Estimates from a network trained on simulations for materials that may not exist (not calculations).

Mg28Zr7SnS37 (P1) | ML-DFT-r2SCAN (remark: without LO-TO splitting) | highest optical phonon frequency at Γ 394 1/cm
Ce2TeRh10 (I4/mmm) | ML-DFT-r2SCAN | estimated E_gap 0.0 eV
MgAl3TeAs2Se(100) slab (P-1) | an ML model of the study of adsorption in HSE06 (starting from r2SCAN+rVV10's structures) | ΔE_ads(CO) at the HSE06 level -0.4 eV
CaSiAs2 (I-42d), Ca antisite on the Si site | ML-r2SCAN with HSE06 band edges (remark: further charges may be stable) | acceptor ionization energy (0/-) 0.2 eV
ordered In0.25Al0.75Sb (P-43m), Fe atom occupying a Sb lattice site | ML-r2SCAN+rVV10 with HSE06 band edges (remark: further charges may be stable) | acceptor ionization energy (0/-) 0.4 eV
Ge28Sb5Se32Te35 glass | ML-r2SCAN+D3 (remark: a learned potential made the glass) | formation energy E_f -0.1 eV per atom
Si0.47Al0.44Sr0.09O1.69 glass | an ML model of a learned potential | mass density 2.7 g/cc
CoAsS(010) covered by cubic ZnS(100) | ML-r2SCAN+rVV10 (remark: this method failed a lab check) | interface separation energy 1.0 J/m2
TiAl(101) on YVO4(100) (zircon structure) | ML-r2SCAN+rVV10 with HSE06 band edges | Schottky barrier to the conduction band 0.3 eV
VScHfS4 (Imma) | ML-DFT-r2SCAN | bulk modulus B 86 GPa
cubic CdS(110) grown on BaSb2O6(11-20) | ML-r2SCAN+rVV10 with HSE06 band edges | valence band offset of CdS with respect to BaSb2O6 2.1 eV
CaSbO2Cl (P21/m), T = 300 K | ML-DFT-r2SCAN | kL (no isotope scattering) 3.1 W/m·K
Pt2Sn3 in contact with GaN(0001) | ML-DFT-r2SCAN | interfacial energy per unit area (γ_int) 1.5 J/m2
Hf2TiNbN4 (R-3m) | ML-DFT-r2SCAN | bulk modulus B 286 GPa
Si0.51Ta0.49OxNy glass (N/(N+O) = 0.37) | ML-DFT-HSE06 (remark: a learned potential made the glass) | estimated Eg (with band tails) 3.2 eV
Hf0.64Pb0.25Zr0.11OxNy glass (N/(N+O) = 0.23) | ML-DFT-r2SCAN (remark: a learned potential made the glass) | static relative permittivity 23
Mg3O(GaO3)F (P21/c) | ML-DFT-r2SCAN | estimated E_gap 4.1 eV
Ca2Si3CO10 (P2/c) | ML-r2SCAN0 | static relative permittivity 6.5
CdS (P63mc), N on S's site | ML-DFT-HSE06 (remark: further charges may be stable) | acceptor ionization energy (0/-) 0.6 eV
BaScSi2Ge2N7 (P-1), neutral Si vacancy, Si-rich chemical potentials | ML-DFT-r2SCAN | formation energy E_f 9.1 eV
Cd2FeTaO6 (C2/m) | ML-r2SCAN+rVV10 | me* 2.4 m_0
Sb2F13 (P-1) | ML-r2SCAN+rVV10 | estimated E_gap 1.4 eV
Tc3Ru deposited on ZrO2 | ML-DFT-r2SCAN (remark: a learned potential made the glass; this method failed a lab check) | Φm,eff 4.3 eV
Ca7MgCu4H24O24 (Pna21) | ML-DFT-r2SCAN | estimated E_gap 2.0 eV
amorphous As38Ta21Sn21Te20 | ML-r2SCAN+rVV10 (remark: a learned potential made the glass) | mass density 7.3 g/cc
Ge22S45Te33 glass | ML-r2SCAN with HSE06's shift (remark: a learned potential made the glass; this method failed a lab check) | estimated Tauc-plot optical bandgap 1.1 eV
Zr5O6Se4 (I4/mmm) | ML-DFT-HSE06 | estimated E_gap 1.6 eV
Cu2HgSiTe4 (I-42m), Al atom occupying a Si lattice site | ML-DFT-HSE06 (remark: further charges may be stable) | acceptor ionization energy (0/-) 0.0 eV
Ga0.625In0.375P/In0.25Ga0.75As0.5625Sb0.4375 heterojunction, pseudomorphic on In0.375Al0.625As(001) | ML-HSE06 + SOC (remark: this method failed a lab check) | valence band offset of In0.375Ga0.625P with respect to In0.25Ga0.75As0.5625Sb0.4375 -0.8 eV
CdP2 (Pna21), Se on P's site | ML-r2SCAN with HSE06 band edges (remark: further charges may be stable) | (+/0) thermodynamic transition level above the valence band edge 1.5 eV
CaNiAl3 (P21/m) | ML-DFT-r2SCAN | electrical resistivity at 300 K 16 μΩ cm
CaSi in contact with AlAs(001) | ML-DFT-r2SCAN | interfacial energy per unit area (γ_int) -0.3 J/m2